Within ML-DFT-r2SCAN, Be2GeSiBN5 in C2, #5 is found to have a m_e* of 0.5 m_e. Within ML-HSE06 with spin-orbit coupling where it matters, calcium scandate in Pnma, #62 (carriers: electrons) is found to have a m_e* of 0.9 m_e. CsNaZn3O4 in Cm, #8 was studied in ML-DFT-r2SCAN, where its m_e* equals 0.3 m_e. Nd5Ir2O12 in C2/m, #12 was studied in ML-DFT-r2SCAN, where its m_e* equals 13 m_e. Within ML-DFT-r2SCAN, Na2Ga2SiS6 in Cc, #9 is found to have a m_e* of 0.5 m_e. BaCa3Al2NiTe8 in P2/m, #10 was studied in ML-r²SCAN+rVV10, where its m_e* equals 1.7 m_e. N18H16O4S2 in P-1, #2 was studied in ML-r²SCAN+rVV10, where its m_e* equals 10 m_e. Within ML-DFT-r2SCAN, Li8P2S in Immm is found to have a m_e* of 0.4 m_e. AlGaGe2Br10 in Pc was studied in ML-r²SCAN+rVV10, where its m_e* equals 1.6 m_e. Tl3Cr4Pd3O12 in P2_12_12_1, #19 was studied in ML-r²SCAN+U, where its m_e* equals 4 m_e. KNaBeCl4 in P2_1/m, #11 was studied in ML-r²SCAN+rVV10, where its m_e* equals 0.4 m_e. Within ML-r²SCAN+U, Rb3Mn10O20 in C2/m is found to have a m_e* of 6 m_e. Within ML-r²SCAN+rVV10, Au2Ag2USe4 in C2/m, #12 is found to have a m_e* of 4 m_e. C24H27Ta3O8WZn in P1, #1 was studied in ML-r²SCAN+rVV10, where its m_e* equals 12 m_e. Within ML-r²SCAN, without spin-orbit coupling, over all directions, BiGaO3 in R-3c, #167 is found to have a m_e* of 0.5 m_e. Within ML-DFT-r2SCAN, CsCdScCl6 in P-31c, #163 is found to have a m_e* of 11 m_e.